Output of a DFT surrogate for known or invented materials.

ML-r2SCAN+SOC run on NbNa₂KS₄ (R3) finished: hole-band spin splitting = 0.08 meV
ML-HSE06 run on Bi₂BaRb₂O₇ (I4/mmm) finished: estimated min. direct gap = 1.69 eV
ML-r2SCAN run on Pd₂₄Fe₅Cr₆Zn₁₆Zr₄ (P4/mmm) finished: spin polarisation of the current = 11 %
ML-r2SCAN+rVV10 run on Co₂BPSe₆ (Pmn2₁) finished: elastic stiffness constant C44 = 39.0 GPa